Q: What does ML-DFT (r2SCAN) give for Mo$_{23}$Rh$_{4}$Sn$_{3}$ (No. 129)?
A: The estimated bandgap is 0.00 eV.

Task: estimate the ML-DFT (r2SCAN) result for a-Ag$_{9}$Te$_{28}$Se$_{63}$ (remark: a learned potential made the glass).
Answer: static dielectric constant ε$_{0}$ 23.2